Q: What does ML-r2SCAN give for Sc4Ag3 (I4/mmm)?
A: The Drude plasma frequency is 3.3 eV.

Task: estimate the ML-r2SCAN result for TiV5Ga2 (Pbam).
Answer: Drude plasma frequency 2.1 eV

Task: estimate the ML-r2SCAN+rVV10 result for tetragonal In24MgLa4Te8 (No. 87).
Answer: Drude plasma frequency 2.8 eV

Q: What does ML-r2SCAN+rVV10 give for monoclinic IrSc4SeS2 (No. 10)?
A: The Drude plasma frequency is 3.0 eV.

Q: What does ML-r2SCAN give for tetragonal Sn3AlNi12 (No. 123)?
A: The Drude plasma frequency is 2.1 eV.

Task: estimate the ML-r2SCAN result for tetragonal Ir2Ni2CoTb2Li (No. 111).
Answer: Drude plasma frequency 2.9 eV

Q: What does ML-r2SCAN+rVV10 give for monoclinic BiAu3La (No. 12)?
A: The Drude plasma frequency is 3.5 eV.

Task: estimate the ML-r2SCAN result for triclinic MoHf2Ga4 (No. 2).
Answer: Drude plasma frequency 3.1 eV